# Neural-network predictions for materials that may not exist

According to ML-r2SCAN with hybrid band edges, the GaN/amorphous Ta0.9N0.1O2.5 interface (remark: a learned potential made the glass; this method failed a lab check) has a band offset CBM(Ta0.9N0.1O2.5) − CBM(GaN) of 1.2 eV. At the ML-r2SCAN+rVV10 level, (B2O3)0.79(Al2O3)0.21 glass (remark: a learned potential made the glass) shows an energy of formation of -2.7 eV/atom. According to ML-r2SCAN, HfScV5Bi3O15 in P-1 (remark: without LO-TO splitting) has a maximum zone-center phonon frequency (no LO-TO splitting) of 708 cm⁻¹. At the ML-r2SCAN+rVV10 level, a Fe2B (001)/HfB12 (100) junction (remark: this method failed a lab check) shows a W_sep of 4.5 J/m2.